Surrogate-model predictions

zinc-blende silicon carbide, Se–Li complex (Se(Si)–Li(i)) by ML-estimated HSE06 -> binding energy E_b for Se(Si)^+1 + Li(i)^+1 + 2 e⁻ ⇌ (Se(Si)–Li(i))^0 (energy cost of separating the pair) 0.36 eV
alpha-Al2O3 (space group R-3c), Hf on Al's site next to Y on Al's site by ML-predicted HSE06 -> binding energy E_b for Hf(Al)^0 + Y(Al)^0 ⇌ (Hf(Al)–Y(Al))^0 (energy cost of separating the pair) 0.5 eV